# Output of a DFT surrogate for known or invented materials (not calculations)

Within ML-r2SCAN+rVV10, Te43Ge29Sb28 glass (remark: a learned potential made the glass) is found to have a Young's modulus (Y) of 27.6 GPa.